LaYMo2H2O10 (#2) was studied in ML-r2SCAN, where its vibrational free energy (1000 K) equals -184 meV/atom.

Within ML-r2SCAN, Cs2SnH6 (P-3m1) is found to have a vibrational free energy (1000 K) of -158 meV/atom.

Within ML-r2SCAN, V6Ta5 (#72) is found to have a vibrational free energy (1000 K) of -389 meV/atom.

Sr2CaLa2Ge (#9) was studied in ML-r2SCAN, where its vibrational free energy (1000 K) equals -547 meV/atom.

Within ML-r2SCAN+U, Ba3B2WO9 (P63mc) is found to have a vibrational free energy (1000 K) of -223 meV/atom.

Within ML-r2SCAN+rVV10, Zn2Nb2Se5 (#12) is found to have a vibrational free energy (1000 K) of -411 meV/atom.

K3Li2BiMo4O16 (#122) was studied in ML-r2SCAN, where its vibrational free energy (1000 K) equals -271 meV/atom.

Within ML-r2SCAN, Sb4P4IrRh3 (#6) is found to have a vibrational free energy (1000 K) of -340 meV/atom.

TlNdW2O8 (#126) was studied in ML-r2SCAN, where its vibrational free energy (1000 K) equals -276 meV/atom.

Within ML-r2SCAN+U, Ag2MnF6 (Fm-3m) is found to have a vibrational free energy (1000 K) of -359 meV/atom.

Tl2Y2PaSe6 (C2/m) was studied in ML-r2SCAN+rVV10, where its vibrational free energy (1000 K) equals -515 meV/atom.

Mg2FeCrAsO3 (#129) was studied in ML-r2SCAN, where its vibrational free energy (1000 K) equals -230 meV/atom.

Within ML-r2SCAN+rVV10, PdCoS2 (P-4m2) is found to have a vibrational free energy (1000 K) of -330 meV/atom.

IrPd4In5 (#123) was studied in ML-r2SCAN, where its vibrational free energy (1000 K) equals -493 meV/atom.

Within ML-r2SCAN, LuTaO4 (I41md) is found to have a vibrational free energy (1000 K) of -237 meV/atom.

Fr2KSb (#194) was studied in ML-r2SCAN, where its vibrational free energy (1000 K) equals -648 meV/atom.

Within ML-r2SCAN+rVV10, anti-Ruddlesden–Popper Ca4Bi2O is found to have a vibrational free energy (1000 K) of -422 meV/atom.

LaSnSbSe (P3m1) was studied in ML-r2SCAN+rVV10, where its vibrational free energy (1000 K) equals -511 meV/atom.

Within ML-r2SCAN, CaMgGe (#129) is found to have a vibrational free energy (1000 K) of -377 meV/atom.

SrY(MnO3)2 (#148) was studied in ML-r2SCAN, where its vibrational free energy (1000 K) equals -232 meV/atom.

Within ML-r2SCAN, YFe6Ga6 (#71) is found to have a vibrational free energy (1000 K) of -360 meV/atom.

Mn2ZnO3 (Imm2) was studied in ML-r2SCAN, where its vibrational free energy (1000 K) equals -261 meV/atom.

Ti35Bi5Te28O4 (#225) was studied in ML-r2SCAN, where its vibrational free energy (1000 K) equals -402 meV/atom.

Ca2La4FeCoS10 (#14) was studied in ML-r2SCAN, where its vibrational free energy (1000 K) equals -383 meV/atom.

Within ML-r2SCAN+rVV10, Ca3TaAs3O (#62) is found to have a vibrational free energy (1000 K) of -371 meV/atom.

CdSbIrPb2O9 (#164) was studied in ML-r2SCAN, where its vibrational free energy (1000 K) equals -274 meV/atom.

Within ML-r2SCAN+U, Zn2FeV3O8 (#148) is found to have a vibrational free energy (1000 K) of -193 meV/atom.

Within ML-r2SCAN+rVV10, Al2Ge2O5(OH)4 (#1) is found to have a vibrational free energy (1000 K) of -63 meV/atom.

BiAuCl4 (#142) was studied in ML-r2SCAN, where its vibrational free energy (1000 K) equals -505 meV/atom.

Within ML-r2SCAN, CaScCH (#186) is found to have a vibrational free energy (1000 K) of -174 meV/atom.

Within ML-r2SCAN, Ca6BiAl(BO3)6 (#148) is found to have a vibrational free energy (1000 K) of -157 meV/atom.

Within ML-r2SCAN, BaCrO4 (#18) is found to have a vibrational free energy (1000 K) of -264 meV/atom.